Learned estimates of DFT results for real and hypothetical materials (not calculations)

formula & theory & remark & n-SBH [eV] \\
\hline
ML GaTe/TiN(100) interface & ML-r2SCAN+rVV10 with HSE06 band edges & this method failed a lab check & 0.18 \\
ML HfSe2/Ir(111) interface & ML-r2SCAN+rVV10 with HSE06 band edges & this method failed a lab check & 0.43 \\
monolayer WSSe (Se side down) on Ir(100) & ML-r2SCAN+rVV10 with HSE06 band edges & this method failed a lab check & 1.12 \\
monolayer MoSe2 on TiSe2 & ML-r2SCAN+rVV10 with HSE06 band edges & this method failed a lab check & 1.54 \\
monolayer InSe on Re(0001) & ML-r2SCAN+rVV10 with HSE06 band edges & this method failed a lab check & 0.68 \\
monolayer HfSe2 on IrTe2 & ML-r2SCAN+rVV10 with HSE06 band edges & this method failed a lab check & 0.30 \\
ML HfSe2/1T-TaSe2 interface & ML-r2SCAN+rVV10 with HSE06 band edges & this method failed a lab check & 0.32 \\
monolayer BiOCl on PtTe & ML-r2SCAN+rVV10 with HSE06 band edges & this method failed a lab check & 0.15 \\
monolayer antimonene on CoSi2(110) & ML-r2SCAN+rVV10 with HSE06 band edges & this method failed a lab check & 0.84 \\
ML HfSe2/NiTe2 interface & ML-r2SCAN+rVV10 with HSE06 band edges & this method failed a lab check & 0.25 \\
ML WSSe (Se side down)/Sb(01-12) interface & ML-r2SCAN+rVV10 with HSE06 band edges & this method failed a lab check & 0.94 \\
monolayer BiOBr on Ru(11-20) & ML-r2SCAN+rVV10 with HSE06 band edges & this method failed a lab check & -0.52 \\